Machine-learning estimates for real and hypothetical materials:

[ML-r²SCAN] RaNi2O3 (space group Immm, no. 71): shear elastic modulus = 54 GPa
[ML-r²SCAN+rVV10] ordered Li4SiTe0.5Se3.5 (space group Pm, no. 6): shear elastic modulus = 13.6 GPa